Machine-learning estimates, not calculations

When interstitial Pd diffusion in Al2O3 [R-3c] (corundum, charge +3) is calculated with ML-predicted r2SCAN, the activation energy for migration is 3.17 eV. We ran surrogate HSE06 on a nearest-neighbor pair of a Cu interstitial and P at an O site in monoclinic HfO2 and found that its binding energy (positive if they attract) (between neutral defects) is 3.82 eV. We ran ML-HSE06 on the H_i defect immediately neighbouring Sc on the Si sublattice in 4H-SiC (remark: shallow levels aren't counted) and found that its thermodynamic 0/-2 level above the valence band is 2.62 eV. We ran ML-HSE06 on the Cu_i-N_i pair in c-Si and found that its binding energy (positive if they attract) (Cu_i(+1) + N_i(0) → Cu_i–N_i(+1)) is 0.76 eV. We ran surrogate HSE06 on a complex of substitutional Fe on the Al sublattice and substitutional Hf on the Al sublattice in 2H-AlN and found that its association energy for Fe_Al(-1) + Hf_Al(+1) → Fe_Al–Hf_Al(0) is 0.87 eV. We ran ML-HSE06 on the Cl_O-Lu_Zn complex in wurtzite ZnO and found that its binding energy (attraction positive) for Cl_O(+1) + Lu_Zn(+1) → Cl_O–Lu_Zn(+2) is -0.73 eV. We ran surrogate HSE06 on a complex of a carbon atom occupying an oxygen site and a beryllium interstitial in α-quartz SiO2 and found that its binding energy (positive if they attract) (Fermi level at the valence band's top) is -3.17 eV. We ran estimated HSE06 on a nearest-neighbor pair of an extra, interstitial F atom and a vacant N site in h-BN [P63/mmc] and found that its pair binding energy (v_N(0) + F_i(-1) → v_N–F_i(-1)) is 2.01 eV.